Surrogate-model predictions

crystal	space group	system	theory	remark	result
germanium	-	Sn on Ge's site next to interstitial Be	estimated HSE06	-	binding energy (positive if they attract) (Sn_Ge(0) + Be_i(0) → Sn_Ge–Be_i(0)) 0.16 eV
monoclinic HfO2	P21/c	Be_Hf-Se_O complex	ML-predicted HSE06	shallow levels aren't counted	location of ε(+2/0) above the valence band edge 2.27 eV
LiTaO3	R3c	Ru migration by the interstitial mechanism, rhombohedral, charge +2	surrogate r2SCAN	-	energy barrier for diffusion (excluding formation) 2.36 eV
ZnS	F-43m	Pt on interstitial sites in the 0 charge state, zinc-blende	ML-estimated r2SCAN	-	long-range migration barrier 0.79 eV
ZnO	-	Fe_Zn-V_Zn pair [0], wurtzite	ML-HSE06	-	hopping barrier for long-range diffusion 1.3 eV
wurtzite AlN	-	complex of the Cl-on-N substitution and the La_Al substitutional defect at nearest-neighbour separation	surrogate HSE06	-	binding energy when E_F lies at the conduction band's bottom 0.6 eV
HfZrO4	Pc	first-neighbour pair formed by S on the O sublattice and one La atom in place of a host Hf atom, an ordered alloy	surrogate HSE06	-	binding energy (positive if they attract) (Fermi level at mid-gap) 0.24 eV
SiC	P63mc	Hf_i, q = +2, 4H	ML-HSE06	-	hopping barrier for long-range diffusion 2.31 eV